Estimated by a model fitted to DFT

Compound & Theory & Remark & Result \\
\hline
Pnma PbCl2(001) on P6322 BaAl2O4(0001) & surrogate r²SCAN+rVV10 & - & separation work 0.93 J/m2 \\
NbP(101) [I4$_1$md]/WC(10$\bar{1}$0) [P$\bar{6}$m2] & surrogate r²SCAN+rVV10 & - & separation work 3.45 J/m2 \\
PdCoO$_2$(0001) [R$\bar{3}$m]/CdBr$_2$(0001) [P6$_3$mc] [4H polytype] & surrogate r²SCAN+rVV10 & this method failed a lab check: work of separation & separation work 1.17 J/m2 \\
PtSi(100) [Pnma]/TlErS$_2$(0001) [R$\bar{3}$m] & surrogate r²SCAN+rVV10 & this method failed a lab check: work of separation & separation work 0.45 J/m2 \\
In$_6$WO$_{12}$(11$\bar{2}$0) [R$\bar{3}$]/CaGe$_2$O$_5$(010) [P$\bar{1}$] & surrogate r²SCAN+rVV10 & - & separation work 0.81 J/m2 \\
PrMg(110) [Pm$\bar{3}$m]/Ti(10$\bar{1}$1) [P6$_3$/mmc] & surrogate r²SCAN+rVV10 & - & separation work 2.5 J/m2 \\
TiO$_2$(110) [P4$_2$/mnm]/ScNiSb(110) [F$\bar{4}$3m] & surrogate r²SCAN+rVV10 & - & separation work 1.14 J/m2 \\
RbDyS$_2$(10$\bar{1}$1) [R$\bar{3}$m]/NaHoS$_2$(10$\bar{1}$4) [R$\bar{3}$m] & surrogate r²SCAN+rVV10 & - & separation work 0.4 J/m2 \\
TiN(001) on YAlO3(010) (orthorhombic perovskite structure) & surrogate r²SCAN+rVV10 & this method failed a lab check: a work of adhesion's change between two substrates & ideal work of separation (W$_{sep}$) 2.02 J/m2 \\
Fe(111) [Im$\bar{3}$m]/YSi(111) [Cmcm] & surrogate r²SCAN+rVV10 & - & separation work 3.13 J/m2 \\
NbTe$_4$(100) [P4/mcc]/Ir(111) [Fm$\bar{3}$m] & surrogate r²SCAN+rVV10 & - & separation work 1.68 J/m2 \\
KZnF$_3$(110) [Pm$\bar{3}$m]/LaSeF(10$\bar{1}$2) [P6$_3$/mmc] & surrogate r²SCAN+rVV10 & - & separation work 1.09 J/m2 \\
ZrTe$_2$(0001) [P$\bar{3}$m1]/WTe$_2$(001) [Pmn2$_1$] & surrogate r²SCAN+rVV10 & - & separation work 0.29 J/m2 \\
CoB(001) [Pnma]/Nb$_6$C$_5$(11$\bar{1}$) [C2/m] & surrogate r²SCAN+rVV10 & - & separation work 5.15 J/m2 \\
Pm-3m TiRu(110) on Fd-3m SrPd2(100) & surrogate r²SCAN+rVV10 & - & separation work 3.01 J/m2 \\
Ti$_3$SiC$_2$(0001) [P6$_3$/mmc]/MgB$_2$(0001) [P6/mmm] & surrogate r²SCAN+rVV10 & - & separation work 8.19 J/m2 \\